# Surrogate-model predictions for known or invented materials (not simulated directly)

At the ML-r2SCAN+rVV10 level, Cs4MnAs3Xe2F17 (space group Ccc2, No. 37) (remark: without LO-TO splitting) shows a highest-frequency Γ mode without LO–TO splitting of 666 1/cm.

According to ML-HSE, Gd2ScAlO6 (space group P21/c, No. 14) (remark: without LO-TO splitting) has a highest-frequency Γ mode without LO–TO splitting of 704 1/cm.

At the ML-r²SCAN level, AsIrAl2 (space group Cmcm, No. 63) (remark: without LO-TO splitting) shows a highest-frequency Γ mode without LO–TO splitting of 394 1/cm.

At the ML-r2SCAN+rVV10 level, InDySe3 (space group R-3, No. 148) (remark: without LO-TO splitting) shows a highest-frequency Γ mode without LO–TO splitting of 208 1/cm.

According to ML-r2SCAN+U, Ca8Ta16O31 (space group R-3, No. 148) (remark: without LO-TO splitting) has a highest-frequency Γ mode without LO–TO splitting of 735 1/cm.

According to ML-PBEsol+U, Ba3HfNb3MoO14 (space group P-6m2, No. 187) (remark: without LO-TO splitting) has a highest-frequency Γ mode without LO–TO splitting of 822 1/cm.

At the ML-B3LYP level, NaPaO3 (space group R-3c, No. 167) (remark: without LO-TO splitting) shows a highest-frequency Γ mode without LO–TO splitting of 744 1/cm.

According to ML-r²SCAN, SrCaSc2F10 (space group I4/mmm, No. 139) (remark: without LO-TO splitting) has a highest-frequency Γ mode without LO–TO splitting of 528 1/cm.